{"formula": "trigonal LaZn3Cu2Pt3Rh", "sg": "P3m1", "xc": "ML-DFT-r2SCAN", "smallest principal Drude plasma energy ħω_p [eV]": 3.05}
{"formula": "monoclinic Ge6SbSe3S2", "sg": "C2/m", "xc": "ML-r2SCAN+rVV10", "smallest principal Drude plasma energy ħω_p [eV]": 2.07}
{"formula": "tetragonal Sc5Ir4In", "sg": "P4/mmm", "xc": "ML-DFT-r2SCAN", "smallest principal Drude plasma energy ħω_p [eV]": 3.18}
{"formula": "Ni12PtGe3", "sg": "P4/mmm", "xc": "ML-DFT-r2SCAN", "smallest principal Drude plasma energy ħω_p [eV]": 2.07}
{"formula": "cubic Rh3ZnB", "sg": "Pm-3m", "xc": "ML-DFT-r2SCAN", "smallest principal Drude plasma energy ħω_p [eV]": 4.46}
{"formula": "hexagonal YbZnAl", "sg": "P63/mmc", "xc": "ML-DFT-r2SCAN", "smallest principal Drude plasma energy ħω_p [eV]": 3.79}
{"formula": "orthorhombic Nd2Ir3Sb5", "sg": "Ibam", "xc": "ML-DFT-r2SCAN", "smallest principal Drude plasma energy ħω_p [eV]": 1.76}
{"formula": "Sr2Pt7", "sg": "R-3m", "xc": "ML-DFT-r2SCAN", "smallest principal Drude plasma energy ħω_p [eV]": 2.64}
{"formula": "orthorhombic BaLaSi4", "sg": "Imm2", "xc": "ML-DFT-r2SCAN", "smallest principal Drude plasma energy ħω_p [eV]": 2.57}
{"formula": "tetragonal HfAg", "sg": "P4/nmm", "xc": "ML-DFT-r2SCAN", "smallest principal Drude plasma energy ħω_p [eV]": 3.88}
{"formula": "monoclinic SrCu11Al", "sg": "C2/m", "xc": "ML-DFT-r2SCAN", "smallest principal Drude plasma energy ħω_p [eV]": 4.66}
{"formula": "tetragonal CaLaN", "sg": "P4/nmm", "xc": "ML-r2SCAN+rVV10", "smallest principal Drude plasma energy ħω_p [eV]": 1.74}